Estimates, from a fitted model

For each compound: ML-estimated polycrystalline bulk modulus [GPa]; ML-estimated Debye temperature [kelvin]; ML-estimated highest phonon frequency [cm⁻¹]; ML-estimated coefficient of linear thermal expansion [×10⁻⁶ K⁻¹]; ML-estimated volume per atom [Å³]
SrCl<sub>2</sub>O<sub>6</sub> (space group P2<sub>1</sub>, #4) | 27, 270, 1040, 36, 15.50
Ru23O6 | 270, 380, 412, 7.9, 12.73
Ca<sub>0.99</sub>Sr<sub>0.01</sub>CO<sub>3</sub> | 70, 500, 1524, 21, 11.83
Zn3C8O8 (space group C2/c) | 45, 350, 1919, 13, 12.18
CoCrO<sub>3</sub> | 170, 530, 679, 10, 9.87
Ba2LuCu2.85H0.15O6 (space group P4/mmm) | 90, 330, 738, 14, 14.37
BiNiSeS | 59, 200, 302, 14, 20.5
ordered Sr<sub>0.5</sub>Ca<sub>0.5</sub>Al<sub>2</sub>O<sub>4</sub> (space group Imm2, #44) | 100, 560, 920, 8, 12.80
PtAu | 230, 210, 150, 11, 15.83
Ga<sub>12</sub>Al<sub>9</sub>HoAs<sub>22</sub> | 75, 340, 377, 5.8, 22.8
Al<sub>0.41</sub>Fe<sub>0.59</sub>PO<sub>4</sub> | 68, 540, 1258, 6.4, 12.20
OsAl<sub>3</sub>Ti<sub>6</sub>N<sub>5</sub> | 200, 580, 624, 9, 11.79
Cr<sub>5</sub>Si<sub>0.71</sub>P<sub>0.29</sub>Pd<sub>2</sub> | 170, 380, 398, 13, 13.25
NiBaSi<sub>2</sub>Te<sub>6</sub> | 29, 170, 484, 16, 30.3
SbPt<sub>0.9</sub>Ni<sub>0.1</sub> | 130, 200, 210, 11, 19.92
GaNb<sub>3</sub>S<sub>6</sub> | 80, 330, 451, 11, 19.25
ZrMoAl | 150, 370, 380, 7.8, 17.73
AlCl2 | 10, 180, 524, 27, 27.9
ZnZr<sub>16</sub>Ge<sub>3</sub>Sb<sub>10</sub> | 110, 320, 274, 10, 21.0
Nd2Sr4O7 (space group P-1) | 100, 380, 535, 12, 16.76
Y<sub>2</sub>Ca<sub>2</sub>S<sub>6</sub> | 61, 320, 361, 11, 23.7
ZnTm<sub>2</sub>O<sub>4</sub> | 140, 390, 662, 8, 13.56
GaPd<sub>3</sub> | 170, 300, 222, 13, 14.44
GaYF<sub>6</sub> | 18, 340, 635, 23, 14.65